Task: estimate the ML-r²SCAN with HSE06 band edges result for Ce on Cd's site in Cd2ZnO3 in Imm2 (in the growth that favours it most) (remark: further charges may be stable).
Answer: formation energy (E$_{F}$ = E$_{g}$/2) -1.02 eV

Q: What does ML-HSE06 hybrid DFT give for AlSi4P in P3m1?
A: The estimated bandgap energy is 1.18 eV.

Q: What does ML-HSE06 hybrid DFT give for Ba$_{3}$YScS$_{6}$ in #167?
A: The estimated bandgap energy is 3.15 eV.

Q: What does ML-r²SCAN+rVV10 give for a-H$_{44}$Si$_{24}$W$_{18}$N$_{14}$ (ρ = 2.481 g/cm³) (remark: a learned potential made the glass)?
A: The Young's modulus is 163 GPa.

Q: What does ML-r²SCAN+rVV10 give for a-SiO$_{2}$-Al$_{2}$O$_{3}$-MgO (30.7 mol% MgO and 22.7 mol% Al$_{2}$O$_{3}$, balance SiO$_{2}$) (remark: a learned potential made the glass)?
A: The formation energy is -3.06 eV atom⁻¹.

Q: What does ML-DFT (PBEsol) give for ScPbN2 in #166?
A: The K$_{0}$ is 150 GPa.

Task: estimate the ML-r2SCAN meta-GGA result for the (111) ZnMn$_{4}$Co$_{8}$In$_{3}$ surface in #221.
Answer: E$_{surf}$ 1.84 J/m²

Task: estimate the ML-HSE06 + spin-orbit coupling result for Ge/Si0.46875Ge0.53125 on Cd0.125Mg0.875Se(001) (remark: this method failed a lab check).
Answer: CBO (second layer − the first layer) -0.11 eV

Task: estimate the ML-r2SCAN meta-GGA result for CaYScAg in P4/mmm.
Answer: intraband plasma frequency 2.57 eV

Q: What does ML-r²SCAN+rVV10 give for the P6$_{3}$/mmc Na$_{3}$Sb(0001)/P6$_{3}$mc BeO(10-10) interface (remark: this method failed a lab check)?
A: The ideal work of separation is 0.50 J/m².

Task: estimate the ML-r²SCAN with hybrid band edges result for an a-Pr$_{2}$Zr$_{2}$O$_{7}$/4H-SiC gate stack (remark: a learned potential made the glass; this method failed a lab check; 4f levels left out).
Answer: conduction band offset (insulator relative to the semiconductor) 0.24 eV

Task: estimate the ML model of a dielectric-dependent hybrid + spin-orbit coupling result for LaGa$_{x}$Sc$_{1-x}$O$_{3}$ (x = 0.75)/NaTa$_{x}$Sb$_{1-x}$O$_{3}$ (x = 0.5), strained to PbSn$_{0.5}$Ti$_{0.5}$O$_{3}$ (001) (remark: this method failed a lab check).
Answer: VBO (first layer − the second layer) 0.37 eV

Q: What does ML-r2SCAN meta-GGA give for Sc$_{2}$Mg$_{3}$Ga$_{3}$ in #193?
A: The intraband plasma frequency is 3.30 eV.

Task: estimate the ML model of the study of adsorption in HSE06 (starting from r²SCAN's structures) result for the (0001) LuGa$_{3}$Fe$_{2}$AgSn surface in #187.
Answer: HSE06 adsorption energy of H -0.46 eV

Task: estimate the ML-r2SCAN meta-GGA result for Na$_{3}$TlSb$_{4}$TeS$_{7}$ in #2.
Answer: estimated bandgap energy 1.39 eV

Q: What does ML-r²SCAN+rVV10 with HSE06 band edges give for a Fm-3m Au(110)/Pnma Mg$_{2}$SiO$_{4}$(100) Schottky contact (remark: this method failed a lab check)?
A: The electron barrier height is 3.98 eV.

Task: estimate the ML-r²SCAN+rVV10 with HSE06 band edges result for Ir(111) on BeO(10−10) (wurtzite structure).
Answer: electron barrier height 5.95 eV

Q: What does ML-r2SCAN meta-GGA give for MgScAlSe$_{4}$ in #62?
A: The conduction-band effective mass is 1.02 mₑ.

Task: estimate the ML-r²SCAN+rVV10 result for AuCoSnS$_{4}$ in #74.
Answer: K$_{0}$ 98 GPa

Task: estimate the ML-r2SCAN meta-GGA result for NiAgPt$_{2}$ in #221.
Answer: average linear thermal expansion coefficient at 300 K 12.4 ppm/°C

Q: What does ML-r²SCAN+rVV10 give for 1L-WSi$_{2}$N$_{4}$ supported on TaN(100)?
A: The unrelaxed work of separation W$_{sep}$ is 0.76 J/m².

Task: estimate the ML-r²SCAN+U+rVV10 result for Rb$_{2}$FeCl$_{3}$F in #71.
Answer: estimated bandgap energy 3.27 eV

Q: What does ML-r2SCAN meta-GGA give for Nd2Ta4Ti4Ga3Ge2 in P-3m1?
A: The modulus of elasticity in shear is 64 GPa.

Q: What does ML-r2SCAN meta-GGA give for the (001) CaAuScSe$_{3}$ surface in #11?
A: The E$_{vac}$ − E$_{F}$ is 5.26 eV.